{"compound": "amorphous Ag82La10Zn8 oxide", "method": "ML-r2SCAN with HSE06's shift", "remark": "a learned potential made the glass; this method failed a lab check", "estimated Tauc gap [eV]": 1.93}
{"compound": "interface of InAs with AlP0.125Sb0.875, (110) orientation, at the in-plane lattice constant of Ge", "method": "ML-HSE06 + SOC", "remark": "this method failed a lab check", "hole barrier from the first layer into the second [eV]": -0.20}
{"compound": "MoTi3N3(110) surface", "space_group": "P4/mmm, #123", "method": "ML-DFT-r2SCAN", "surface energy [J/m²]": 1.58}
{"compound": "PdB(131) surface", "space_group": "Cmcm, #63", "method": "ML-RPBE", "adsorption energy of H by RPBE [eV]": -0.27}